Estimated by a model fitted to DFT

Fm-3m rhodium(110) on P6/mmm BaAg5(10-10) / ML-r2SCAN+rVV10 / ideal work of separation (W_sep): 2.74 J/m2